compound & space group & method & long-wavelength birefringence \\
\hline
monoclinic Pb$_{5}$S$_{2}$I$_{6}$ & C2/m, No. 12 & ML-r²SCAN+rVV10 shifted to the HSE06 gap & 0.107 \\